Rough figures, taken from calculations and perturbed at random

{"compound": "alpha-Al2O3", "system": "Si_Al substitution beside substitutional N on the O sublattice", "method": "approximate HSE06", "energy of the +1/0 transition above the valence band top [eV]": 1.68}
{"compound": "cubic In2O3", "system": "one C atom in place of a host O atom immediately neighbouring Mo on the In sublattice", "method": "approximate HSE06", "remark": "a level of C_O–Mo_In may be missing", "ε(+3/+1) − E_V [eV]": 1.9}
{"compound": "wurtzite GaN", "space_group": "P63mc", "system": "Cd on Ga's site next to Zn on Ga's site", "method": "approximate HSE06", "transition level above valence band (0/-1) [eV]": 0.58}
{"compound": "cubic Sc2O3", "system": "complex of fluorine in place of one oxygen atom and a silicon atom occupying a scandium site", "method": "approximate HSE06", "transition level above valence band (0/-2) [eV]": 5.48}
{"compound": "HfZrO4", "space_group": "Pc", "system": "substitutional Sc on the Hf sublattice next to a V_O vacancy, an ordered alloy", "method": "approximate HSE06", "+2/+1 ionization level above the VBM [eV]": 0.26}
{"compound": "2H-WSe2", "space_group": "P63/mmc", "system": "P-on-Se substitution with P on the Se sublattice as its nearest neighbour", "method": "approximate HSE06", "remark": "P_Se–P_Se(-1) has its parts in two layers; P_Se–P_Se(-2) has its parts in two layers", "(-1/-2) level measured from the valence band maximum [eV]": 0.37}
{"compound": "polar orthorhombic HfO2", "system": "first-neighbour pair formed by Ti occupying one Hf site and Y on the Hf sublattice", "method": "approximate HSE06", "remark": "the host may rearrange around Ti_Hf–Y_Hf(+1)", "transition level for +1/0 relative to the VBM [eV]": 0.46}
{"compound": "bulk hexagonal BN", "system": "N on the B sublattice paired with the O_N substitutional defect at nearest-neighbour distance", "method": "approximate HSE06", "transition level above valence band (+1/0) [eV]": 2.46}